Estimated by a model fitted to DFT

- InBO₃(101̄1)/TiS₃(001): ML-predicted r2SCAN+rVV10 work of separation (WoS) 0.35 J/m2
- rhombohedral Ga₂O₃(011̄2)/MgPSe₃(0001): ML-predicted r2SCAN+rVV10 work of separation (WoS) 0.36 J/m2
- A15 W(100)/ScTaO₄(010): ML-predicted r2SCAN+rVV10 (remark: this method failed a lab check: work of separation) work of separation (WoS) 2.2 J/m2
- Pm-3m NdHg(110) on Fm-3m ZrC(100): ML-predicted r2SCAN+rVV10 work of separation (WoS) 1.88 J/m2
- Ca₂Ge(001)/BaCl₂(001): ML-predicted r2SCAN+rVV10 work of separation (WoS) 0.97 J/m2
- RuO₂(110)/BiOI(001): ML-predicted r2SCAN+rVV10 (remark: this method failed a lab check: work of separation) work of separation (WoS) 0.37 J/m2
- C2/m CuAl(001) on Im-3m Na(110): ML-predicted r2SCAN+rVV10 work of separation (WoS) 1.4 J/m2
- TiSi₂(010) (Cmcm)/AgScO₂(011̄2): ML-predicted r2SCAN+rVV10 (remark: this method failed a lab check: work of separation) work of separation (WoS) 1.65 J/m2
- Be(0001)/Sb₂Te(0001): ML-predicted r2SCAN+rVV10 work of separation (WoS) 0.68 J/m2
- Hf₃Al₃C₅(0001)/ZnTe(111)B: ML-predicted r2SCAN+rVV10 (remark: this method failed a lab check: work of separation) work of separation (WoS) 1.32 J/m2
- Ni(001)/ReB₂(101̄0): ML-predicted r2SCAN+rVV10 (remark: this method has passed no lab check, and failed one on pairs that react) interfacial cleavage energy 5.19 J/m2
- Pm-3m YbPd(110) on Pnma P2O5(100): ML-predicted r2SCAN+rVV10 (remark: this method failed a lab check: work of separation) work of separation (WoS) 0.97 J/m2
- IrO₂(101)/Sr(101̄0): ML-predicted r2SCAN+rVV10 work of separation (WoS) 3.35 J/m2
- Pt₂B(0001)/GdAlO₃(110): ML-predicted r2SCAN+rVV10 (remark: this method failed a lab check: work of separation) work of separation (WoS) 1.48 J/m2
- I41/amd MoB(001) on Immm Na2PtO2(010): ML-predicted r2SCAN+rVV10 (remark: this method failed a lab check: work of separation) work of separation (WoS) 1.53 J/m2
- Y₅Ge₃(0001)/hexagonal Co(101̄0): ML-predicted r2SCAN+rVV10 work of separation (WoS) 2.94 J/m2
- Ni₃Si(100)/Dy₂O₂Te(103): ML-predicted r2SCAN+rVV10 (remark: this method failed a lab check: work of separation) work of separation (WoS) 1.95 J/m2
- I41/amd Mo2N(001) on P4/mmm SrNb4O6(001): ML-predicted r2SCAN+rVV10 work of separation (WoS) 2.73 J/m2
- R-3m As(0001) on C2/m Hf2Te(001): ML-predicted r2SCAN+rVV10 work of separation (WoS) 0.74 J/m2
- Ti(0001)/Li₃PO₄(110): ML-predicted r2SCAN+rVV10 (remark: this method failed a lab check: a work of adhesion's change between two substrates) interfacial cleavage energy 0.98 J/m2
- Cmcm ZrSi(001) on P-3m1 Ta2C(01-11): ML-predicted r2SCAN+rVV10 work of separation (WoS) 3.21 J/m2
- Pm-3n V3Sb(110) on P4132 Nb3Al2C(110): ML-predicted r2SCAN+rVV10 work of separation (WoS) 5.33 J/m2
- Tc(101̄0)/ErMg(100): ML-predicted r2SCAN+rVV10 work of separation (WoS) 3.42 J/m2
- Fd-3m LuRh2(111) on Fm-3m ZrB12(111): ML-predicted r2SCAN+rVV10 work of separation (WoS) 5.89 J/m2
- Pt(111)/Cu₃Au(110): ML-predicted r2SCAN+rVV10 work of separation (WoS) 3.54 J/m2
- Hf₅Te₄(100)/SiC₂N₄(110): ML-predicted r2SCAN+rVV10 (remark: this method failed a lab check: work of separation) work of separation (WoS) 0.81 J/m2
- CsS(011)/hexagonal GaN(112̄0): ML-predicted r2SCAN+rVV10 work of separation (WoS) 0.51 J/m2
- P42/mnm TiO2(100) on Pnma SrSnO3(010): ML-predicted r2SCAN+rVV10 work of separation (WoS) 0.68 J/m2
- ZrRu(100)/CdO(100): ML-predicted r2SCAN+rVV10 (remark: this method failed a lab check: work of separation) work of separation (WoS) 3.64 J/m2
- Pb(100)/VN(100): ML-predicted r2SCAN+rVV10 work of separation (WoS) 0.84 J/m2
- Ir(001)/C49-structured TiSi₂(001): ML-predicted r2SCAN+rVV10 (remark: this method has passed no lab check, and failed one on pairs that react) interfacial cleavage energy 5.28 J/m2
- Al(111)/PdSi(011): ML-predicted r2SCAN+rVV10 (remark: this method has passed no lab check, and failed one on pairs that react) interfacial cleavage energy 2.12 J/m2